These calculated values have been blurred a little, so none is exact

1. HfZrO4 (Pc), Y on the Hf sublattice as a nearest neighbour of Y on the Hf sublattice, an ordered alloy: approximate HSE06 binding energy for all-neutral constituents 0.04 eV